In place of calculations or measurements, all entries below give a machine-learned model's estimate of what the named method would yield. Some random noise has been added.

System: CoSi(110) (FeSi structure) coated with Au(111), with 9.8 atoms/nm² of Cr at the boundary (remark: not checked against measurements); functional: ML-predicted r2SCAN; work of separation: about 2.46 J/m2.
[ML-predicted HSE06] The binding energy (separated minus paired, all defects neutral) for the Ba-on-Sc substitution and Ni at an interstitial site side by side in Sc2O3 is 5.0 eV.
Question: For the Cu(111)/HfSiO4(100) (zircon structure) interface after the addition of C at 5.1 atoms per nm² (remark: this method failed a lab check: a work of adhesion's change between two substrates), what is the relaxed interfacial work of separation in ML-predicted r2SCAN+rVV10? Answer: 0.47 J/m².
With exchange and correlation described by ML-predicted HSE06, the neutral-interstitial binding energy for one S atom in an interstitial position bound to the As4V cluster in silicon is 1.0 eV.
Estimated binding energy (drop in energy from two distant neutral defects to one neutral pair) for the first-neighbour pair formed by H on the S sublattice and the As-on-S substitution in bulk 2H-WS2 (ML-predicted HSE06): 0.4 eV.
If ML-predicted r2SCAN is used for a layer of W(110) on a substrate of Si-ended Ti3SiC2(0001) (312 MAX structure) with S impurities at 9.9e14 cm⁻² sandwiched between them (remark: not checked against measurements), the resulting relaxed separation energy per unit area is 0.09 J/m².
Entry for an interstitial N atom trapped by a single In4V defect in Ge: ML-predicted HSE06 capture energy (drop in energy on adding one neutral interstitial to the neutral cluster) = 3.6 eV.
